These calculated values have been blurred a little, so none is exact

Formula, Space group, System, Functional, Remark, Result
low quartz (SiO2), -, extra F atom between lattice sites and the B-on-Si substitution side by side, approximate HSE06, B_Si–F_i(-2) is lower with its parts further apart; B_Si–F_i can rearrange into a lower defect; F_i can rearrange into a lower defect, "complex binding energy, B_Si(-1) + F_i(-1) → B_Si–F_i(-2) -1.84 eV"
monoclinic HfO2, -, Y in place of one Hf atom beside Ti substituting for Hf, approximate HSE06, -, binding energy (positive if they attract) (Ti_Hf(0) + Y_Hf(-1) → Ti_Hf–Y_Hf(-1)) 0.31 eV
diamond-cubic Ge, Fd-3m, Sb atom occupying a Ge site beside Ga on the Ge site, approximate HSE06, -, Fermi-level-dependent binding energy at mid-gap 0.68 eV
2H-WSe2, -, phosphorus substituting for selenium next to a H_i interstitial, approximate HSE06, -, charge-conserving binding energy for P_Se(-1) + H_i(+1) → P_Se–H_i(0) 1.1 eV
zinc-blende GaAs, -, Mg on Ga's site next to interstitial Li, approximate HSE06, -, equilibrium binding energy at the conduction band's bottom 0.33 eV
wurtzite GaN, -, nearest-neighbor pair of a F interstitial and substitutional C on the N sublattice, approximate HSE06, C_N–F_i can rearrange into a lower defect; F_i can rearrange into a lower defect, binding energy for C_N(-1) + F_i(-1) → C_N–F_i(-2) -0.48 eV
monoclinic Ga2O3, -, Si on Ga's site next to a vacancy of O, approximate HSE06, -, complex binding energy for total charge +1 -0.94 eV
β-Si3N4, -, Ti-on-Si substitution as a nearest neighbour of substitutional C on the Si site, approximate HSE06, -, "complex binding energy, C_Si(0) + Ti_Si(0) → C_Si–Ti_Si(0) 0.15 eV"
C, Fd-3m, substitutional boron on the carbon sublattice next to a carbon atom at an interstitial site, approximate HSE06, -, neutral-state association energy 3 eV
silicon, -, 1NN complex of the B_Si substitutional defect with an extra O atom between lattice sites, approximate HSE06, -, binding energy when E_F lies at the conduction band's bottom 0.18 eV
4H-SiC, P63mc, Cl occupying one C site with C substituting for Si as its nearest neighbour, approximate HSE06, C_Si–Cl_C(-1) can rearrange into a lower defect; C_Si–Cl_C can rearrange into a lower defect, stabilization energy of the pair in C_Si(0) + Cl_C(-1) → C_Si–Cl_C(-1) 2.61 eV
bixbyite Sc2O3, -, complex of N replacing an O atom and a vacancy on the O site, approximate HSE06, -, binding energy (positive if they attract) (N_O(0) + v_O(+2) → N_O–v_O(+2)) 0.64 eV
2H-AlN, -, Li substituting for Al next to substitutional Si on the Al sublattice, approximate HSE06, -, stabilization energy of the pair in Li_Al(0) + Si_Al(+1) → Li_Al–Si_Al(+1) 0.58 eV
monoclinic ZrO2, P21/c, single O interstitial paired with the H interstitial at nearest-neighbour distance, approximate HSE06, -, Fermi-level-dependent binding energy at the conduction band's bottom -0.56 eV
HfZrO4, Pc, "single C atom replacing O and N substituting for O on neighbouring sites, an ordered alloy", approximate HSE06, the host may rearrange around C_O(+4); a level of C_O–N_O may be missing, binding energy for E_F pinned at mid-gap 2.45 eV
bixbyite In2O3, -, single Zr atom replacing In and Zn substituting for In on neighbouring sites, approximate HSE06, -, binding energy (positive if they attract) (Zn_In(0) + Zr_In(+1) → Zn_In–Zr_In(+1)) 0.31 eV
alpha-Al2O3, -, Zr on the Al sublattice immediately neighbouring Ti substituting for Al, approximate HSE06, -, fixed-charge binding energy (q = 0) 1.35 eV
InGaZnO4, P2/m, "Zn occupying one Ga site and Sn at a site normally held by In side by side, an ordered alloy", approximate HSE06, -, binding energy in the neutral charge state 2.84 eV
anatase TiO2, -, Al replacing a Ti atom paired with Nb on the Ti site, approximate HSE06, -, binding energy with the Fermi level at mid-gap 0.19 eV
zinc-blende AlAs, -, empty As lattice site with Be at a site normally held by Al as its nearest neighbour, approximate HSE06, the host may rearrange around Be_Al–v_As(-2), stabilization energy of the pair in Be_Al(-1) + v_As(-1) → Be_Al–v_As(-2) -0.45 eV